Crystal  Theory  Remark  Valence band offset of the first layer with respect to the second layer [eV]
In0.25Ga0.75As/AlP heterostructure on a (001) InP substrate  ML-HSE06 + spin-orbit coupling  this method failed a lab check  0.71
Al0.25Ga0.75As/In0.1875Ga0.8125P0.5Sb0.5 on GaAs(001)  ML-HSE06 + spin-orbit coupling  this method failed a lab check  -0.65
GaAs0.6875Sb0.3125/AlAs heterostructure on a (001) GaAs substrate  ML-HSE06 + spin-orbit coupling  this method failed a lab check  1.09
Al0.5Ga0.5As/In0.125Al0.0625Ga0.8125As heterostructure on a (001) ZnS0.125Se0.875 substrate  ML-HSE06 + spin-orbit coupling  this method failed a lab check  -0.33
In0.5Al0.5As0.375P0.625/Al0.6875Ga0.3125As0.75Sb0.25 heterostructure on a (001) GaAs substrate  ML-HSE06 + spin-orbit coupling  this method failed a lab check  -0.57
In0.25Al0.3125Ga0.4375N/GaN heterostructure on a (0001) AlN substrate  ML-HSE06 + spin-orbit coupling  this method failed a lab check  0.10
In0.625Ga0.375As/Si0.03125Ge0.96875 on Al0.9375Ga0.0625As(001)  ML-HSE06 + spin-orbit coupling  this method failed a lab check  -0.32
GaAs0.25Sb0.75/GaAs0.75Sb0.25 heterostructure on a (001) GaSb substrate  ML-HSE06 + spin-orbit coupling  this method failed a lab check  0.07
Si0.3125Ge0.6875/Cd0.625Mg0.375S heterostructure on a (110) MgS0.6875Se0.3125 substrate  ML-HSE06 + spin-orbit coupling  this method failed a lab check  2.16
AlP/GaAs0.375P0.625 heterostructure on a (001) GaP substrate  ML-HSE06 + spin-orbit coupling  this method failed a lab check  -0.92
In0.3125Al0.6875As/In0.375Al0.5625Ga0.0625As heterostructure on a (001) InP substrate  ML-HSE06 + spin-orbit coupling  this method failed a lab check  -0.03
In0.0625Al0.6875Ga0.25As0.75Sb0.25/In0.625Ga0.375As0.625P0.375 heterostructure on a (001) GaAs substrate  ML-HSE06 + spin-orbit coupling  this method failed a lab check  0.09